Machine-learning estimates, not calculations

| Compound | Theory | Remark | Work of separation [J m⁻²] |
|---|---|---|---|
| Co(110) [Fm-3m]/Cu₁₅Si₄(110) [I-43d] | ML-predicted r2SCAN+rVV10 | - | 3.96 |
| Pnma GdAlO3(110) on R3m InSe(0001) | ML-predicted r2SCAN+rVV10 | - | 0.32 |
| P63/mmc ZrNi3(10-10) on Pm-3m LaPd3(111) | ML-predicted r2SCAN+rVV10 | - | 3.26 |
| Co(111) [Fm-3m]/Ca₂Si(100) [Pnma] | ML-predicted r2SCAN+rVV10 | this method failed a lab check: work of separation | 1.3 |
| Si(111) [Fd-3m]/SrTe(100) [Fm-3m] | ML-predicted r2SCAN+rVV10 | - | 0.87 |
| AuSn₄(010) [Ccce]/ZrTe(11-20) [P-6m2] | ML-predicted r2SCAN+rVV10 | - | 1.15 |
| P6/mmm YSi2(10-11) on Fm-3m Al(111) | ML-predicted r2SCAN+rVV10 | - | 1.42 |
| NbC(100) [Fm-3m]/AuSn(0001) [P6₃/mmc] | ML-predicted r2SCAN+rVV10 | - | 1.64 |
| Pd₃Te₂(021) [Cmcm]/Co(0001) [P6₃/mmc] | ML-predicted r2SCAN+rVV10 | - | 2.66 |
| BiTi₈O₇(010) [Cmmm]/Ca₂AsI(0001) [R-3m] | ML-predicted r2SCAN+rVV10 | this method failed a lab check: work of separation | 0.39 |
| CoPt(100) [P4/mmm]/TiSi₂(021) [Cmcm] | ML-predicted r2SCAN+rVV10 | - | 4.71 |
| P-3m1 CaZn2As2(0001) on Cmm2 V2MoO8(010) | ML-predicted r2SCAN+rVV10 | - | 1.07 |
| Pd₇Se₂(100) [P2₁/c]/V₂O₅(001) [P2₁/m] | ML-predicted r2SCAN+rVV10 | this method failed a lab check: work of separation | 0.67 |
| Cmcm ZrSi2(010) on Fm-3m YH2(111) | ML-predicted r2SCAN+rVV10 | - | 2.42 |
| P63/mmc Tl(0001) on R-3m BaSiF6(11-20) | ML-predicted r2SCAN+rVV10 | this method failed a lab check: work of separation | 0.29 |
| CuAu(101) coating on WSi₂(110) (molybdenum disilicide type) | ML-predicted r2SCAN+rVV10 | this method has passed no lab check, and failed one on pairs that react | 2.92 |
| P-3m1 HfTe2(0001) on P63/mmc Os(0001) | ML-predicted r2SCAN+rVV10 | - | 1.28 |
| LiBr(100) [Fm-3m]/ZnGa₂Te₄(001) [I-4] | ML-predicted r2SCAN+rVV10 | - | 0.27 |
| Ag(111) [Fm-3m]/AlF₃(10-14) [R-3c] | ML-predicted r2SCAN+rVV10 | this method failed a lab check: work of separation | 0.32 |
| C2/m In2Ge2O7(110) on Fm-3m NaCl(110) | ML-predicted r2SCAN+rVV10 | - | 0.79 |
| TiN(100) [Fm-3m]/YPt₃(110) [Pm-3m] | ML-predicted r2SCAN+rVV10 | - | 2.76 |
| Zn(0001) on NbC(001) (rock salt structure) | ML-predicted r2SCAN+rVV10 | this method has passed no lab check, and failed one on pairs that react | 1.5 |
| YGe(001) [Cmcm]/Au(100) [Fm-3m] | ML-predicted r2SCAN+rVV10 | - | 2.51 |
| HoRh(110) [Pm-3m]/NiSb(0001) [P6₃/mmc] | ML-predicted r2SCAN+rVV10 | - | 3.13 |
| LaSn₃(110) [Pm-3m]/Ca₃GeO(121) [Imma] | ML-predicted r2SCAN+rVV10 | this method failed a lab check: work of separation | 1.38 |
| Sc(0001) on CaO(110) (rock salt structure) | ML-predicted r2SCAN+rVV10 | this method failed a lab check: a work of adhesion's change between two substrates | 1.86 |
| Ag(100) [Fm-3m]/Ga₂AsP(100) [P-4m2] [zincblende (110)] | ML-predicted r2SCAN+rVV10 | this method failed a lab check: work of separation | 1.26 |
| MgSe₂(100) [Pa-3]/CaS(100) [Fm-3m] | ML-predicted r2SCAN+rVV10 | - | 0.38 |
| CuS₂(100) [Pa-3]/CoPt(100) [P4/mmm] | ML-predicted r2SCAN+rVV10 | - | 2.75 |
| V₃Ge(100) [Pm-3n]/NbO(100) [Pm-3m] | ML-predicted r2SCAN+rVV10 | - | 3.79 |
| Tl₂O(0001) [R-3m]/MgV₂O₆(001) [C2/m] | ML-predicted r2SCAN+rVV10 | - | 0.29 |
| Mg₂NF(101) [I4₁/amd]/ZnWO₄(111) [P2/c] | ML-predicted r2SCAN+rVV10 | - | 0.78 |